Estimated by a model fitted to DFT

1. tetragonal ZrSiS(001)/monoclinic CoGe(100) interface: estimated r²SCAN+rVV10 work of separation W_sep 0.99 J/m2